- Si0.875Sn0.125/Si0.1875Ge0.6875Sn0.125 on GaAs(001): ML-HSE06+SOC (remark: this method failed a lab check) electron barrier from the first layer into the second 0.42 eV
- InAs1−xPx (x = 0.5)–InxAl1−xP (x = 0.5625) heterointerface grown on InP(001): ML-HSE06+SOC (remark: this method failed a lab check) electron barrier from the first layer into the second 0.63 eV
- Sn–Si1−xGex (x = 0.125) heterointerface grown on GaAs(110): ML-HSE06+SOC (remark: this method failed a lab check) electron barrier from the first layer into the second -0.05 eV
- In0.75Al0.25As0.3125P0.125Sb0.5625/Cd0.3125Mg0.6875Te on CdTe(110): ML-HSE06+SOC (remark: this method failed a lab check) electron barrier from the first layer into the second 1.26 eV
- InAs–InxGa1−xSb (x = 0.0625) heterointerface grown on AlAs0.875Sb0.125(001): ML-HSE06+SOC (remark: this method failed a lab check) electron barrier from the first layer into the second 0.83 eV
- In0.0625Al0.8125Ga0.125As0.3125Sb0.6875/Al0.25Ga0.75Sb on InP(001): ML-HSE06+SOC (remark: this method failed a lab check) electron barrier from the first layer into the second 0.01 eV
- AlxGa1−xSb (x = 0.9375)–In0.25Al0.75As0.5Sb0.5 heterointerface grown on In0.1875Ga0.8125Sb(110): ML-HSE06+SOC (remark: this method failed a lab check) electron barrier from the first layer into the second -0.47 eV
- Si0.78125Ge0.15625Sn0.0625–ZnS1−xTex (x = 0.5625) heterointerface grown on Ge(110): ML-HSE06+SOC (remark: this method failed a lab check) electron barrier from the first layer into the second 0.56 eV
- AlAs1−xPx (x = 0.125)–ZnS1−xSex (x = 0.75) heterointerface grown on GaAs(001): ML-HSE06+SOC (remark: this method failed a lab check) electron barrier from the first layer into the second -0.08 eV
- ZnxCd1−xTe (x = 0.625)–In0.625Al0.375As0.4375P0.5625 heterointerface grown on GaSb(110): ML-HSE06+SOC (remark: this method failed a lab check) electron barrier from the first layer into the second -0.87 eV
- InxGa1−xSb (x = 0.625)–InxAl1−xSb (x = 0.4375) heterointerface grown on InP0.125Sb0.875(001): ML-HSE06+SOC (remark: this method failed a lab check) electron barrier from the first layer into the second 0.67 eV
- Cd0.9375Mg0.0625S0.125Te0.875–CdxMg1−xTe (x = 0.5625) heterointerface grown on CdTe(001): ML-HSE06+SOC (remark: this method failed a lab check) electron barrier from the first layer into the second 0.52 eV
- HgxCd1−xTe (x = 0.4375)–CdxMg1−xTe (x = 0.875) heterointerface grown on CdTe(001): ML-HSE06+SOC (remark: this method failed a lab check) electron barrier from the first layer into the second 0.65 eV
- InAs1−xPx (x = 0.3125)–InxGa1−xSb (x = 0.1875) heterointerface grown on InAs0.125P0.875(110): ML-HSE06+SOC (remark: this method failed a lab check) electron barrier from the first layer into the second 0.58 eV
- Al0.125Ga0.875As0.75Sb0.25/In0.3125Al0.6875P on In0.375Ga0.625As(001): ML-HSE06+SOC (remark: this method failed a lab check) electron barrier from the first layer into the second 0.01 eV
- AlxGa1−xAs (x = 0.5)–InxAl1−xAs (x = 0.5625) heterointerface grown on InAs(001): ML-HSE06+SOC (remark: this method failed a lab check) electron barrier from the first layer into the second -0.14 eV
- AlSb–In0.25Al0.4375Ga0.3125Sb heterointerface grown on InP(001): ML-HSE06+SOC (remark: this method failed a lab check) electron barrier from the first layer into the second 0.03 eV
- In0.125Al0.3125Ga0.5625As–Si0.625Ge0.25Sn0.125 heterointerface grown on In0.1875Ga0.8125As(001): ML-HSE06+SOC (remark: this method failed a lab check) electron barrier from the first layer into the second -0.31 eV
- AlAs–InxAl1−xAs (x = 0.0625) heterointerface grown on InP(001): ML-HSE06+SOC (remark: this method failed a lab check) electron barrier from the first layer into the second 0.05 eV
- InxAl1−xN (x = 0.125)–MgxZn1−xO (x = 0.125) heterointerface grown on GaN(0001): ML-HSE06+SOC (remark: this method failed a lab check) electron barrier from the first layer into the second -0.86 eV
- InxAl1−xP (x = 0.875)–GaAs1−xSbx (x = 0.9375) heterointerface grown on InP(001): ML-HSE06+SOC (remark: this method failed a lab check) electron barrier from the first layer into the second 0.35 eV
- GaAs–In0.5Ga0.5As0.8125P0.1875 heterointerface grown on GaAs(001): ML-HSE06+SOC (remark: this method failed a lab check) electron barrier from the first layer into the second -0.26 eV
- InxAl1−xAs (x = 0.25)–InxGa1−xSb (x = 0.25) heterointerface grown on InP0.9375Sb0.0625(001): ML-HSE06+SOC (remark: this method failed a lab check) electron barrier from the first layer into the second -0.04 eV
- ZnS1−xSex (x = 0.75)–Al0.625Ga0.375As0.875P0.125 heterointerface grown on InP(001): ML-HSE06+SOC (remark: this method failed a lab check) electron barrier from the first layer into the second 0.19 eV
- In0.75Ga0.25As0.9375P0.0625–In0.1875Al0.8125As0.25Sb0.75 heterointerface grown on InP(001): ML-HSE06+SOC (remark: this method failed a lab check) electron barrier from the first layer into the second 0.99 eV
- ZnS0.3125Se0.1875Te0.5/Zn0.25Mg0.75S on GaAs(110): ML-HSE06+SOC (remark: this method failed a lab check) electron barrier from the first layer into the second 0.04 eV
- Al0.125Ga0.875P/In0.125Al0.25Ga0.625As0.3125P0.6875 on AlAs(001): ML-HSE06+SOC (remark: this method failed a lab check) electron barrier from the first layer into the second 0.22 eV
- Si1−xGex (x = 0.03125)–In0.4375Ga0.5625As0.375Sb0.625 heterointerface grown on Si0.375Ge0.625(001): ML-HSE06+SOC (remark: this method failed a lab check) electron barrier from the first layer into the second 0.41 eV
- InxGa1−xAs (x = 0.875)–GaAs1−xSbx (x = 0.8125) heterointerface grown on InAs0.3125P0.6875(001): ML-HSE06+SOC (remark: this method failed a lab check) electron barrier from the first layer into the second 0.79 eV
- In0.1875Al0.4375Ga0.375As–MgS heterointerface grown on InP(001): ML-HSE06+SOC (remark: this method failed a lab check) electron barrier from the first layer into the second 0.55 eV
- Si1−xGex (x = 0.15625)–GaP1−xSbx (x = 0.3125) heterointerface grown on Si0.5Ge0.5(001): ML-HSE06+SOC (remark: this method failed a lab check) electron barrier from the first layer into the second 0.62 eV
- Zn0.375Cd0.625Se/In0.375Al0.625As0.8125P0.1875 on InP(001): ML-HSE06+SOC (remark: this method failed a lab check) electron barrier from the first layer into the second 0.69 eV